Estimates from a network trained on simulations for materials that may not exist (not calculations):

amorphous Zn54Ge46 oxide was studied in ML-r2SCAN+rVV10 (remark: a learned potential made the glass), where its per-atom formation energy equals -1.7 eV per atom. Within ML-r2SCAN+U, NaSn2HoF8 (space group P-1) is found to have an effective hole mass of 2.4 m₀. In$_2$Cu$_5$ReNi$_{28}$Pt$_2$ (space group P3m1, #156) was studied in ML-DFT-r2SCAN, where its rigidity modulus equals 85 GPa. K$_4$LiMnBSe$_5$ (space group I-4m2, #119) was studied in ML-DFT-r2SCAN, where its effective hole mass equals 4 m₀. the β-Ga$_2$O$_3$–β-AlIn$_{0.25}$Ga$_{0.75}$O$_3$ heterointerface, coherently strained to (−201)-oriented β-Al$_{0.75}$Ga$_{1.25}$O$_3$ was studied in an ML model of a dielectric-dependent hybrid + spin-orbit coupling (remark: this method failed a lab check), where its CBO (second layer relative to the first layer) equals 0.6 eV. Within ML-DFT-HSE06, amorphous As oxynitride with 20% N (remark: a learned potential made the glass) is found to have an estimated electronic gap counting tail states of 3.4 eV. Within ML-DFT-r2SCAN, the CaNiAs(001) surface (space group Pnma, #62) is found to have an E$_{vac}$ − E$_F$ of 2.5 eV. Within ML-r2SCAN+rVV10, PbHfSe$_3$ (space group Pnma, #62) is found to have an estimated bandgap of 1.2 eV. Within ML-r2SCAN+rVV10 with HSE06 band edges, the PbTi$_3$O$_7$(001)/Sr$_2$ZnN$_2$(110) interface is found to have a VBO (film relative to the substrate) of -1.3 eV. amorphous Ta47Ti44Sn9 oxide was studied in ML-r2SCAN+rVV10 (remark: a learned potential made the glass), where its per-atom formation energy equals -3.0 eV per atom. Within ML-DFT-r2SCAN, the cesium ozonide(010) surface (space group P2$_1$/c, #14) (from the bulk band edges) is found to have an IP of 5.1 eV. a film of Pd(110) on CaZn$_2$P$_2$(0001) was studied in ML-r2SCAN+rVV10 with HSE06 band edges (remark: this method failed a lab check), where its n-type SBH equals 1.0 eV.